Machine-learning estimates, not calculations

Compound, Space group, Case, Method, Remark, Result
wurtzite GaN, -, Sc_Ga-Co_i pair, ML-predicted HSE06, shallow levels aren't counted, transition level above valence band (+2/+1) 1.33 eV
θ-Al2O3, -, Li on Al's site next to N on O's site, ML-estimated HSE06, shallow levels aren't counted, (-1/-2) level measured from the valence band maximum 2.89 eV
α-quartz SiO2, P3221, "Al on Si's site next to interstitial vanadium (V, which isn't a vacancy)", surrogate HSE06 hybrid DFT, shallow levels aren't counted, transition level above valence band (0/-1) 6.61 eV
rutile GeO2, -, complex of silver replacing a germanium atom and nitrogen on the oxygen site, surrogate HSE06, shallow levels aren't counted, transition level above valence band (-2/-3) 2.3 eV
4H-SiC, -, F_i interstitial beside magnesium substituting for carbon, ML-predicted HSE06, shallow levels aren't counted, -2/-3 charge-state transition energy above the VBM 2.87 eV
β-Si3N4, -, C at an interstitial site adjacent to P substituting for Si, ML-predicted HSE06, shallow levels aren't counted, energy of the -1/-3 transition above the valence band top 4.81 eV
monoclinic HfO2, -, complex of arsenic substituting for oxygen and a Cu_i interstitial, ML-estimated HSE06, shallow levels aren't counted, +3/+1 ionization level above the VBM 1.89 eV
anatase (TiO2), -, F_O-C_i complex, ML-predicted HSE06, shallow levels aren't counted, transition level above valence band (+5/+3) 2.72 eV
zinc-blende ZnS, -, Ca on the Zn sublattice with substitutional Br on the S site as its nearest neighbour, ML-predicted HSE06, shallow levels aren't counted, (+1/-1) level measured from the valence band maximum 3.07 eV
cubic Y2O3, -, complex of Ta on the Y site and a Zr atom occupying an Y site, surrogate HSE06, shallow levels aren't counted, transition level above valence band (0/-1) 5.22 eV
zinc-blende GaAs, -, substitutional Se on the As sublattice paired with interstitial Li, surrogate HSE06, shallow levels aren't counted, E(+2/0) − E_VBM 1.2 eV
wurtzite ZnO, -, complex of substitutional copper on the zinc sublattice and niobium in place of one zinc atom, ML-HSE06, shallow levels aren't counted, +1/0 ionization level above the VBM 2.44 eV
bixbyite Sc2O3, -, Zn_Sc substitutional defect and Zn at a site normally held by Sc side by side, estimated HSE06, shallow levels aren't counted, 0/-2 level relative to the VBM 1.53 eV
wurtzite AlN, -, W substituting for Al as a nearest neighbour of interstitial H, ML-HSE06, shallow levels aren't counted, ε(+4/+2) above the valence band maximum 0.98 eV
bixbyite In2O3, -, S-on-O substitution and Ca at a site normally held by In on neighbouring sites, estimated HSE06, shallow levels aren't counted, thermodynamic charge transition level (+5/+3) from the valence band 1.11 eV
BN, F-43m, Ca_B-Mn_B complex, ML-estimated HSE06, shallow levels aren't counted, transition level above valence band (0/-1) 2.62 eV
germanium, -, Ag-on-Ge substitution and a single Al atom replacing Ge on neighbouring sites, ML-predicted HSE06, shallow levels aren't counted, thermodynamic charge transition level (-1/-2) from the valence band 0.46 eV
HfZrO4, Pc, "substitutional B on the Hf sublattice paired with a K atom at an interstitial site, an ordered alloy", ML-predicted HSE06, shallow levels aren't counted, transition level above valence band (0/-2) 5.02 eV
bulk 2H-MoS2, -, Hf on Mo's site next to Se on S's site, ML-estimated HSE06, shallow levels aren't counted, transition level above valence band (-1/-2) 0.61 eV
rutile SnO2, -, nearest-neighbor pair of the tin vacancy and substitutional lanthanum on the tin sublattice, estimated HSE06, shallow levels aren't counted, thermodynamic charge transition level (+1/0) from the valence band 0.89 eV
zinc-blende GaSb, F-43m, complex of substitutional B on the Ga sublattice and a Cl interstitial, ML-HSE06, shallow levels aren't counted, +1/0 thermodynamic level (from VBM) 0.38 eV
zinc-blende AlAs, -, Si on Al's site next to Sr on Al's site, ML-HSE06, shallow levels aren't counted, "+1/0 level, VBM-referenced 0.25 eV"
diamond cubic Si, Fd-3m, single Ga atom replacing Si next to Ni substituting for Si, ML-HSE06, shallow levels aren't counted, ε(0/-1) − E_V 0.7 eV
rock-salt MgO, -, C_O-Ga_Mg pair, ML-predicted HSE06, shallow levels aren't counted, (+1/0) level measured from the valence band maximum 2.64 eV